Q: What does ML-r²SCAN give for amorphous 55.6TiO<sub>2</sub>–37.4SiO<sub>2</sub>–7Y<sub>2</sub>O<sub>3</sub> (mol%) (remark: a learned potential made the glass)?
A: The ε_s is 14.3.

Task: estimate the ML-r²SCAN result for glassy Zr0.62Ba0.32Ti0.06O1.68 (remark: a learned potential made the glass).
Answer: ε_s 18.8